A fitted model's guesses for possibly hypothetical materials (not simulated directly):

ML-HSE06 hybrid DFT run on Cs2RbAsS4 (P21/m) finished: estimated band gap = 3.30 eV
ML-GW (G0W0 from HSE06) run on P2O5 (Cc) finished: estimated band gap = 9.94 eV
ML-HSE06 hybrid DFT run on CaNa2I6 (R3) finished: estimated band gap = 2.59 eV
ML-HSE06 hybrid DFT run on CaNb2O6 (P42/mnm) finished: estimated band gap = 3.90 eV
ML-DD-r2SCANH with spin-orbit coupling run on Hf3Sn2S8 (C2/m) finished: estimated band gap = 1.41 eV
ML-HSE06 hybrid DFT run on GaCrO3 (P21/c) finished: estimated band gap = 4.28 eV
ML-HSE06 hybrid DFT run on Rb3Ba7Sr14As28P11 (Cm) finished: estimated band gap = 1.22 eV
ML-HSE06 hybrid DFT run on Hf3Ti2Zn6GeO18 (Pna21) finished: estimated band gap = 4.64 eV
ML-HSE06 hybrid DFT run on Sc5BTe4 (I4/m) finished: estimated band gap = 0.00 eV
ML-HSE06 hybrid DFT run on Ca3ScSn2O9 (P-3m1) finished: estimated band gap = 0.00 eV
ML-HSE06 hybrid DFT run on caesium hexafluorophosphate (R-3) finished: estimated band gap = 9.72 eV
ML-HSE06 hybrid DFT run on LiLuCd4Se5O (P-43m) finished: estimated band gap = 1.83 eV
ML-HSE06 hybrid DFT run on Ba3HfSe5 (P-1) finished: estimated band gap = 1.94 eV
ML-HSE06 hybrid DFT run on Ag2BeSiS4 (I-4) finished: estimated band gap = 3.41 eV
ML-HSE06 hybrid DFT run on C12H12AgHf3O3S (P-1) finished: estimated band gap = 3.01 eV
ML-HSE06 hybrid DFT run on Sr6Cr7Ni2Mo3O32 (P21) finished: estimated band gap = 2.13 eV
ML-HSE06 hybrid DFT run on ZrPd4S8 (P-4n2) finished: estimated band gap = 0.46 eV
ML-HSE06 hybrid DFT run on MnRh4In3 (P4/mmm) finished: estimated band gap = 0.00 eV
ML-HSE06 hybrid DFT run on Tl2CdNiF6 (Fm-3m) finished: estimated band gap = 4.82 eV
ML-HSE06 hybrid DFT run on ordered Hg0.25Zn0.75CO3 (R32) finished: estimated band gap = 3.72 eV
ML-HSE06 hybrid DFT run on CsAuUSeS2 (P3m1) finished: estimated band gap = 1.86 eV
ML-HSE06 hybrid DFT run on SnH10As4O16 (P-1) finished: estimated band gap = 5.47 eV
ML-HSE06 hybrid DFT run on CsZn9O8F5 (C2/c) finished: estimated band gap = 2.55 eV
ML-HSE06 hybrid DFT run on Ca6VIr5O19 (I41/acd) finished: estimated band gap = 0.07 eV